Surrogate-model predictions for possibly hypothetical materials:

film of cubic SrTl(111) on tetragonal TiAl(101) by ML-r2SCAN+rVV10 (remark: this method failed a lab check) => work of separation W<sub>sep</sub> 1.8 J m⁻²
BaSi<sub>6</sub>/Si(110) interface, with interfacial Er by ML-r2SCAN with HSE06 band edges (remark: this method failed a lab check; 4f levels left out) => Schottky barrier Φ<sub>n</sub> 0.4 eV
SrIn<sub>2</sub>Y<sub>2</sub>O<sub>7</sub> (R32, no. 155) by ML-DFT-r2SCAN => clamped-ion permittivity ε<sub>∞</sub> computed with the r2SCAN functional 3.7
K<sub>2</sub>Sr<sub>8</sub>Te<sub>9</sub> (R-3m, no. 166) by ML-DFT-r2SCAN => E<sub>form</sub> -1.9 eV/atom
K dissolved in Co (hcp) at 750 K by ML-DFT-r2SCAN => free energy of solute segregation to grain boundaries -1.7 eV
a-Ge<sub>0.08</sub>As<sub>0.18</sub>Te<sub>0.51</sub>S<sub>0.23</sub> by ML-r2SCAN+D3 (remark: a learned potential made the glass) => ΔE<sub>f</sub> 0.0 eV/atom
Rb<sub>3</sub>Mo<sub>2</sub>O<sub>6</sub>F<sub>3</sub> (P6<sub>3</sub>/mmc, no. 194) by ML-DFT-r2SCAN => hole effective mass m<sub>h</sub>* 7 m_0
bilayer Nb<sub>2</sub>PdSe<sub>6</sub> by ML-r2SCAN+rVV10 (remark: this method failed a lab check) => ideal work of separation 0.35 J m⁻²
Pd<sub>19</sub>Se<sub>2</sub>S<sub>4</sub> (C2/c, no. 15), (11-1) surface plane by ML-DFT-r2SCAN => work function φ 4.9 eV
CuRh2O4 (I-42d), neutral O vacancy, O-rich by ML-DFT-r2SCAN => E<sub>f</sub> 3.0 eV
AgTaO<sub>3</sub>/LaLu<sub>0.75</sub>Y<sub>0.25</sub>O<sub>3</sub> heterojunction (substrate: K<sub>0.5</sub>Ag<sub>0.5</sub>Ta<sub>0.5</sub>Nb<sub>0.5</sub>O<sub>3</sub>(001)) by an ML model of a dielectric-dependent hybrid with spin–orbit coupling (remark: this method failed a lab check) => valence band offset E<sub>v</sub>(AgTaO<sub>3</sub>) − E<sub>v</sub>(LaLu<sub>0.75</sub>Y<sub>0.25</sub>O<sub>3</sub>) 0.1 eV
BaSi<sub>3</sub>O<sub>4</sub> (P-62c, no. 190) by ML-DFT-r2SCAN => B<sub>0</sub> 64 GPa
a-AlSrSiTiO<sub>x</sub>N<sub>y</sub> (Al:Sr:Si:Ti = 49:23:21:7, O:N = 92:8) by ML-DFT-r2SCAN (remark: a learned potential made the glass) => predicted electronic band gap taking tail states into account 3.2 eV
Ag(001) coating on LiCl(110) by ML-r2SCAN+rVV10 (remark: this method failed a lab check) => work of separation W<sub>sep</sub> 0.5 J m⁻²
monoclinic MgMoO<sub>4</sub>(110) with an orthorhombic CuTe(001) overlayer by ML-r2SCAN+rVV10 with HSE06 band edges (remark: this method failed a lab check) => Schottky barrier Φ<sub>n</sub> 1.9 eV
Cu alloyed with Au (T = 700 K) by ML-DFT-r2SCAN => free energy of solute segregation to grain boundaries -0.3 eV
LuBi3O6 (Ia-3) by ML-DFT-r2SCAN => B<sub>0</sub> 81 GPa
rhombohedral Rb4La3CeSe8 (R-3m) by ML-DFT-HSE06 => predicted band gap E<sub>g</sub> 3.1 eV
(NH4)2InF5 (P21/m) by ML-r2SCAN+rVV10 => effective mass of electrons 0.6 m_0
Cr<sub>3</sub>Mn (Fm-3m, no. 225) by ML-DFT-r2SCAN => modulus of rigidity (G) 89 GPa
Hf<sub>2</sub>ZrInN<sub>5</sub> (P-1, no. 2) by ML-DFT-HSE06 => predicted band gap E<sub>g</sub> 2.4 eV
CsPuSbO<sub>6</sub> (Imma, no. 74) by ML-DFT-r2SCAN => hole effective mass m<sub>h</sub>* 7 m_0
a-Ga<sub>0.14</sub>Si<sub>0.05</sub>Te<sub>0.81</sub> by ML-DFT-HSE06 (remark: a learned potential made the glass) => predicted electronic band gap ignoring tail states 1.3 eV
AlAs<sub>0.9375</sub>P<sub>0.0625</sub>/Al<sub>0.6875</sub>Ga<sub>0.3125</sub>As<sub>0.6875</sub>Sb<sub>0.3125</sub> heterojunction (substrate: GaAs(001)) by ML-HSE06 with spin–orbit coupling (remark: this method failed a lab check) => valence band offset E<sub>v</sub>(AlAs<sub>0.9375</sub>P<sub>0.0625</sub>) − E<sub>v</sub>(Al<sub>0.6875</sub>Ga<sub>0.3125</sub>As<sub>0.6875</sub>Sb<sub>0.3125</sub>) -0.8 eV
Mg<sub>2</sub>(O<sub>2</sub>)(OH)<sub>2</sub> (C2/m, no. 12) by ML-DFT-r2SCAN => B<sub>0</sub> 74 GPa
La2YSc3As3S3 (Cm), S migration by the vacancy mechanism, path: the easiest by ML-r2SCAN+rVV10 on a learned potential's paths => diffusion barrier 2.8 eV
ZrAgGa (P-62m) by ML-DFT-r2SCAN => room-temperature resistivity 66 micro-ohm cm
PrEr<sub>3</sub>S<sub>6</sub> (P2<sub>1</sub>/m, no. 11) by ML-DFT-r2SCAN => effective mass of electrons 0.7 m_0
film of trigonal Ag<sub>2</sub>BaS<sub>2</sub>(0001) on rutile-type RuO<sub>2</sub>(101) by ML-r2SCAN+rVV10 (remark: this method failed a lab check) => work of separation W<sub>sep</sub> 0.8 J m⁻²
(H<sub>3</sub>O)CdF<sub>3</sub> (R3c, no. 161) by ML-r2SCAN+rVV10 => B<sub>0</sub> 57 GPa
a-Hf<sub>0.47</sub>S<sub>0.53</sub> by ML-r2SCAN+rVV10 (remark: a learned potential made the glass) => energy of formation -1.5 eV/atom
Y in Ru at 750 K by ML-DFT-r2SCAN => free energy of solute segregation to grain boundaries -1.1 eV